# Estimates from a network trained on simulations for real and hypothetical materials

orthorhombic MgVN₂ in #33 by ML-DFT-r2SCAN => hydrostatic bulk modulus 156 GPa
orthorhombic SrZr₂TeO₈ in #65 by ML-DFT-r2SCAN => hydrostatic bulk modulus 164 GPa